Machine-learning estimates, not calculations

## cubic Sc2O3, C–P defect pair (C_O–P_Sc)
ML-estimated HSE06 results
remark: shallow levels aren't counted
(6+/4+) CTL above the VBM: 2.07 eV

## zinc-blende InP (space group F-43m, #216), vacancy–Mn defect pair (V_In–Mn_i)
surrogate HSE06 results
remark: shallow levels aren't counted
(1+/0) CTL above the VBM: 0.1 eV

## α-BeO, S–N defect pair (S_O–N_i)
estimated HSE06 results
remark: shallow levels aren't counted
(1−/3−) CTL above the VBM: 7.39 eV

## monoclinic ZrO2, vacancy–N defect pair (V_O–N_i)
ML-HSE06 results
remark: shallow levels aren't counted
(4+/3+) CTL above the VBM: 1.4 eV